Estimated by a model fitted to DFT

[ML-estimated HSE06] β-Ga2O3 (space group C2/m), P on O's site next to Zn on Ga's site (remark: shallow levels aren't counted): (1-/2-) level relative to the valence band maximum = 3.25 eV
[ML-estimated HSE06] zircon (ZrSiO4), hydrogen at an interstitial site paired with lithium incorporated on the silicon sublattice (remark: shallow levels aren't counted): (1+/0) level relative to the valence band maximum = 1.21 eV